amorphous Pr0.8Al0.2O1.5/GaAs stack | ML-r²SCAN with hybrid band edges, after melting in r²SCAN (remark: this method failed a lab check; 4f levels left out) | conduction-edge offset (Pr0.8Al0.2O1.5 minus GaAs): 2.0 eV
amorphous Y0.8Sc0.2O1.09N0.27/GaN stack | ML-r²SCAN with hybrid band edges (remark: a learned potential made the glass; this method failed a lab check) | conduction-edge offset (Y0.8Sc0.2O1.09N0.27 minus GaN): 1.1 eV
amorphous Al0.5C0.5O0.33N0.78 on Si | ML-r²SCAN with hybrid band edges (remark: a learned potential made the glass; this method failed a lab check) | conduction-edge offset (Al0.5C0.5O0.33N0.78 minus Si): 1.3 eV
amorphous Ge0.6Hf0.4O1.22N0.52/GaN stack | ML-r²SCAN with hybrid band edges (remark: a learned potential made the glass; this method failed a lab check) | conduction-edge offset (Ge0.6Hf0.4O1.22N0.52 minus GaN): 1.1 eV
amorphous HfMgO3 on monolayer WSe2 | ML-r²SCAN with hybrid band edges (remark: a learned potential made the glass; this method failed a lab check) | conduction-edge offset (HfMgO3 minus WSe2): 2.2 eV
amorphous Dy0.9Ca0.1O1.45/GaN stack | ML-r²SCAN with hybrid band edges (remark: a learned potential made the glass; this method failed a lab check; 4f levels left out) | conduction-edge offset (Dy0.9Ca0.1O1.45 minus GaN): 1.3 eV
amorphous La0.9Dy0.1O1.5/GaN stack | ML-r²SCAN with hybrid band edges (remark: a learned potential made the glass; this method failed a lab check; 4f levels left out) | conduction-edge offset (La0.9Dy0.1O1.5 minus GaN): 1.7 eV
amorphous BDyO3/4H-SiC stack | ML-r²SCAN with hybrid band edges (remark: a learned potential made the glass; this method failed a lab check; 4f levels left out) | conduction-edge offset (BDyO3 minus 4H-SiC): 1.3 eV
amorphous BTmO3/4H-SiC stack | ML-r²SCAN with hybrid band edges (remark: a learned potential made the glass; this method failed a lab check; 4f levels left out) | conduction-edge offset (BTmO3 minus 4H-SiC): 1.4 eV
amorphous SiN0.19O1.71/Ga2AsP stack | ML-r²SCAN with hybrid band edges (remark: a learned potential made the glass; this method failed a lab check) | conduction-edge offset (Si1O1.71N0.19 minus Ga2AsP): 3.4 eV
amorphous Sc0.7La0.3O1.5/single-layer WS2 stack | ML-r²SCAN with hybrid band edges (remark: a learned potential made the glass; this method failed a lab check) | conduction-edge offset (Sc0.7La0.3O1.5 minus WS2): 3.0 eV
amorphous Ca0.9Al0.1O1.05/4H-SiC stack | ML-r²SCAN with hybrid band edges (remark: a learned potential made the glass; this method failed a lab check) | conduction-edge offset (Ca0.9Al0.1O1.05 minus 4H-SiC): -0.4 eV
amorphous B2Se3/single-layer WS2 stack | ML-r²SCAN with hybrid band edges (remark: a learned potential made the glass; this method failed a lab check) | conduction-edge offset (B2Se3 minus WS2): 1.4 eV
amorphous La0.8Al0.2O1.5/GaN stack | ML-r²SCAN with hybrid band edges (remark: a learned potential made the glass; this method failed a lab check) | conduction-edge offset (La0.8Al0.2O1.5 minus GaN): 1.9 eV
amorphous Si0.6Ho0.4O1.8/GaP stack | ML-r²SCAN with hybrid band edges (remark: a learned potential made the glass; this method failed a lab check; 4f levels left out) | conduction-edge offset (Si0.6Ho0.4O1.8 minus GaP): 2.4 eV
amorphous SnO2 on InGaAs2 | ML-r²SCAN with hybrid band edges, after melting in r²SCAN (remark: this method failed a lab check) | conduction-edge offset (SnO2 minus InGaAs2): -0.5 eV
amorphous Zr0.7Al0.3O1.85 on 4H-SiC | ML-r²SCAN with hybrid band edges (remark: a learned potential made the glass; this method failed a lab check) | conduction-edge offset (Zr0.7Al0.3O1.85 minus 4H-SiC): 0.6 eV
amorphous Ta0.8Al0.2O2.3/GaN stack | ML-r²SCAN with hybrid band edges (remark: a learned potential made the glass; this method failed a lab check) | conduction-edge offset (Ta0.8Al0.2O2.3 minus GaN): 1.5 eV
amorphous Mg0.4Sr0.6O/GaN stack | ML-r²SCAN with hybrid band edges (remark: a learned potential made the glass; this method failed a lab check) | conduction-edge offset (Sr0.6Mg0.4O1 minus GaN): 1.2 eV
amorphous Zr0.7Sc0.3O1.85/InAs stack | ML-r²SCAN with hybrid band edges (remark: a learned potential made the glass; this method failed a lab check) | conduction-edge offset (Zr0.7Sc0.3O1.85 minus InAs): 3.0 eV
amorphous Hf0.8In0.2O1.9/InGaAs2 stack | ML-r²SCAN with hybrid band edges (remark: a learned potential made the glass; this method failed a lab check) | conduction-edge offset (Hf0.8In0.2O1.9 minus InGaAs2): 2.1 eV
amorphous Al0.7Si0.3O0.37N0.86 on monolayer WSe2 | ML-r²SCAN with hybrid band edges (remark: a learned potential made the glass; this method failed a lab check) | conduction-edge offset (Al0.7Si0.3O0.37N0.86 minus WSe2): 1.1 eV
amorphous Ta0.8Sr0.2O2.2/GaN stack | ML-r²SCAN with hybrid band edges (remark: a learned potential made the glass; this method failed a lab check) | conduction-edge offset (Ta0.8Sr0.2O2.2 minus GaN): 1.5 eV
amorphous Ge0.7Al0.3O1.85/GaN stack | ML-r²SCAN with hybrid band edges (remark: a learned potential made the glass; this method failed a lab check) | conduction-edge offset (Ge0.7Al0.3O1.85 minus GaN): 1.5 eV
amorphous NdN0.27O1.09/4H-SiC stack | ML-r²SCAN with hybrid band edges (remark: a learned potential made the glass; this method failed a lab check; 4f levels left out) | conduction-edge offset (Nd1O1.09N0.27 minus 4H-SiC): -0.4 eV
amorphous P2Si2O9 on monolayer MoS2 | ML-r²SCAN with hybrid band edges (remark: a learned potential made the glass; this method failed a lab check) | conduction-edge offset (P2Si2O9 minus MoS2): 2.9 eV
amorphous Nb0.6Si0.4O1.4N0.6 on monolayer MoSe2 | ML-r²SCAN with hybrid band edges (remark: a learned potential made the glass; this method failed a lab check) | conduction-edge offset (Nb0.6Si0.4O1.4N0.6 minus MoSe2): 0.1 eV
amorphous Zr0.9Ga0.1O1.95/GaN stack | ML-r²SCAN with hybrid band edges (remark: a learned potential made the glass; this method failed a lab check) | conduction-edge offset (Zr0.9Ga0.1O1.95 minus GaN): 1.4 eV
amorphous Ta0.7In0.3O2.2/Ge stack | ML-r²SCAN with hybrid band edges (remark: a learned potential made the glass; this method failed a lab check) | conduction-edge offset (Ta0.7In0.3O2.2 minus Ge): 1.6 eV
amorphous Ca0.6Zr0.4O1.4/Ga2AsSb stack | ML-r²SCAN with hybrid band edges (remark: a learned potential made the glass; this method failed a lab check) | conduction-edge offset (Ca0.6Zr0.4O1.4 minus Ga2AsSb): 2.3 eV
amorphous Y1O0.91N0.39 on Ge | ML-r²SCAN with hybrid band edges (remark: a learned potential made the glass; this method failed a lab check) | conduction-edge offset (Y1O0.91N0.39 minus Ge): 1.6 eV
amorphous Ti0.8Ta0.2O1.53N0.38/4H-SiC stack | ML-r²SCAN with hybrid band edges (remark: a learned potential made the glass; this method failed a lab check) | conduction-edge offset (Ti0.8Ta0.2O1.53N0.38 minus 4H-SiC): -0.7 eV